These calculated values have been blurred a little, so none is exact

Compound & Space group & System & Theory & Remark & Result \\
\hline
polar orthorhombic hafnia & Pca2$_{1}$, orthorhombic & oxygen–oxygen defect pair (O$_\text{i}$–O$_\text{i}$) & approximate hybrid DFT (HSE06) & - & (0/2-) level relative to the valence band maximum 2.01 eV \\
diamond cubic Si & Fd-3m & Au on Si's site next to interstitial F & approximate hybrid DFT (HSE06) & - & (0/-) level relative to the valence band maximum 0.74 eV \\
monoclinic zirconium dioxide & P2$_{1}$/c, monoclinic & fluorine–titanium defect pair (F$_\text{i}$–Ti$_\text{Zr}$) & approximate hybrid DFT (HSE06) & the host may rearrange around Ti_Zr–F_i(0); Ti_Zr–F_i can rearrange into a lower defect & (0/-) level relative to the valence band maximum 1.41 eV \\
monoclinic HZO & Pc, monoclinic & lanthanum–lanthanum defect pair (La$_\text{Zr}$–La$_\text{Hf}$), alloy in an ordered configuration & approximate hybrid DFT (HSE06) & the host may rearrange around La_Hf–La_Zr(+1) & (+/0) level relative to the valence band maximum 0.54 eV \\
wurtzite aluminum nitride & P6$_{3}$mc, hexagonal & nitrogen–boron defect pair (N$_\text{i}$–B$_\text{Al}$) & approximate hybrid DFT (HSE06) & the host may rearrange around B_Al–N_i(-3); B_Al–N_i(-3) may not be converged & (-/3-) level relative to the valence band maximum 4.97 eV \\